Compound & Space group & System & Method & Remark & Result \\
\hline
CoAu$_{2}$B$_{2}$ & R$\bar{3}$m, No. 166 & - & ML-r2SCAN meta-GGA & - & ΔE$_{f}$ 0.01 eV atom⁻¹ \\
Sr$_{6}$Co$_{3}$RuO$_{12}$ (20$\bar{2}$5) & R32, No. 155 & from the bulk band edges & ML-r2SCAN+U & - & ionisation energy 3.52 eV \\
Al$_{0.9375}$In$_{0.0625}$P/GaAs heterojunction, (001) orientation, at the in-plane lattice constant of GaAs$_{0.375}$P$_{0.625}$ & - & - & ML-HSE06 + SOC & this method failed a lab check & valence-band offset (first layer minus the second layer) -1.17 eV \\
La$_{3}$Pt$_{4}$Si$_{4}$ (1 1 4) & Immm, No. 71 & - & ML-r2SCAN meta-GGA & - & workfunction 3.53 eV \\
Au1 N2 S1 Sc4 & P-6m2 & - & ML-r2SCAN meta-GGA & - & unscreened plasma frequency 2.95 eV \\
Sn$_{3}$W$_{4}$S$_{11}$ & P3, No. 143 & - & ML-r2SCAN+rVV10 & - & estimated bandgap energy 1.00 eV \\
TiCuAl$_{14}$ & Amm2, No. 38 & - & ML-r2SCAN meta-GGA & - & ΔE$_{f}$ -0.07 eV atom⁻¹ \\
ZnAlF$_{5}$ & Immm, No. 71 & temperature: 300 K & ML-r2SCAN meta-GGA & - & phonon thermal conductivity of the isotopically pure crystal 5.2 W/(m·K) \\
C$_{18}$H$_{18}$O$_{2}$ & P$\bar{1}$, No. 2 & - & ML-r2SCAN+rVV10 & - & electron effective mass 4.7 m0 \\
CdRh on amorphous SiO2 & - & - & ML-r2SCAN meta-GGA & a learned potential made the glass & work per unit area to separate the interface without relaxation 0.25 J/m2 \\
Y7In3S2 & I4/mmm & (001) surface & ML-r2SCAN+rVV10 & - & γ$_{surf}$ 0.76 J/m2 \\
TlAgSe & Pnma & (011) surface, from the bulk band edges & ML-r2SCAN+rVV10 & - & ionisation energy 4.30 eV \\
InN (indium mononitride) & P6$_{3}$mc, No. 186 & $\mathrm{Cu_{i}}$ & ML-r2SCAN with HSE06 band edges & further charges may be stable & (0/+) CTL above the VBM 0.65 eV \\
CaTi$_{0.25}$Zr$_{0.75}$O$_{3}$/NaNb$_{0.25}$Ta$_{0.75}$O$_{3}$ heterojunction, (001) orientation, at the in-plane lattice constant of LaAl$_{0.75}$In$_{0.25}$O$_{3}$ & - & - & an ML model of a dielectric-dependent hybrid + SOC & this method failed a lab check & conduction-band offset (second layer minus the first layer) -0.95 eV \\
Er4V8CuS12 & I4/mmm & Cu migration by the vacancy mechanism, path: the easiest & ML-r2SCAN on a learned potential's paths & - & migration barrier 1.15 eV \\
CsNiAl$_{2}$Si & P4/nmm, No. 129 & - & ML-r2SCAN+rVV10 & - & modulus of rigidity 20.7 GPa \\
ZnSnP$_{14}$ & Pnma, No. 62 & $\mathrm{Mg_{i}}$, growth conditions most conducive to defect formation & ML-r2SCAN with HSE06 band edges & further charges may be stable & formation energy (E$_{F}$ = E$_{g}$/2) 1.79 eV \\
Hf2InNi2Ag2Sn2 & P4mm & - & ML-r2SCAN meta-GGA & - & estimated bandgap energy 0.00 eV \\
Pd$_{3}$VTe$_{4}$ & R3m, No. 160 & - & ML-r2SCAN+rVV10 & - & modulus of rigidity 11.1 GPa \\
amorphous SiO$_{2}$/HfO$_{2}$ with a mixed-oxide dipole layer (75% Na, 25% Rb) & - & - & ML-r2SCAN meta-GGA & a learned potential made the glass; this method failed a lab check; the HfO2 is largely crystalline & ΔV$_{th}$ -1.846 V \\
GaAs/ZnS$_{0.625}$Se$_{0.125}$Te$_{0.25}$ heterojunction, (001) orientation, at the in-plane lattice constant of GaAs & - & - & ML-HSE06 + SOC & this method failed a lab check & conduction-band offset (second layer minus the first layer) 0.21 eV \\
1L-WS$_{2}$ contacted by AuIn$_{2}$(111) & - & - & ML-r2SCAN+rVV10 with HSE06 band edges & this method failed a lab check & Schottky barrier to the conduction band 0.56 eV \\
a-Al$_{0.61}$La$_{0.39}$O$_{0.93}$N$_{0.38}$ & - & - & ML-r2SCAN+rVV10 & a learned potential made the glass & volumetric mass density 4.69 g/cm^3 \\
interface between Co$_{3}$In and a-SiO$_{2}$ & - & - & ML-r2SCAN meta-GGA & a learned potential made the glass & work per unit area to separate the interface without relaxation 0.16 J/m2 \\
amorphous SiO$_{2}$/HfO$_{2}$ with a mixed-oxide dipole layer (75% V, 25% Ce) & - & - & ML-r2SCAN meta-GGA & a learned potential made the glass; this method failed a lab check; the HfO2 is largely crystalline & ΔV$_{th}$ -0.356 V \\
NiSi(001)/CaF$_{2}$(110) & - & - & ML-r2SCAN+rVV10 with HSE06 band edges & this method failed a lab check & Schottky barrier to the conduction band 2.75 eV \\
Ta$_{5}$P$_{2}$ (1 0 0) & C2/c, No. 15 & - & an ML model of the study of adsorption in HSE06+D4 (starting from r2SCAN's structures) & - & COOH adsorption energy (HSE06+D4) -2.68 eV \\
Fe$_{2}$MoO$_{6}$ & Pbcn, No. 60 & - & ML-r2SCAN+U & without LO-TO splitting & highest optical phonon frequency at Γ 833 cm⁻¹ \\
Y$_{15}$Ho$_{5}$In$_{4}$Ge$_{8}$ & Fmmm, No. 69 & - & ML-DFT (PBEsol) & - & electron-phonon resistivity at 300 K 173 micro-ohm cm \\
a-C$_{43}$Si$_{33}$H$_{16}$B$_{8}$ (density 2.695 g/cm³) & - & - & ML-r2SCAN+rVV10 & a learned potential made the glass & energy of formation from the elements 0.11 eV atom⁻¹ \\
Ca8Sc7Bi8TiS32 & C2/m & - & ML-HSEsol & - & ΔE$_{f}$ -1.56 eV atom⁻¹ \\
AsScN2 & R-3m & at 300 K & ML-r2SCAN meta-GGA & - & phonon thermal conductivity of the isotopically pure crystal 11.1 W/(m·K) \\